- (103)-oriented RaLa2H8 surface (Immm), from the bulk band edges: ML-DFT (r2SCAN) valence band maximum below the vacuum level 4.47 eV